Estimated by a model fitted to DFT

{"compound": "monoclinic HfO2", "space_group": "P21/c", "system": "hafnium-site lanthanum next to hafnium-site manganese", "method": "ML-HSE06", "association energy (positive means attraction) for E_F at midgap [eV]": 0.2}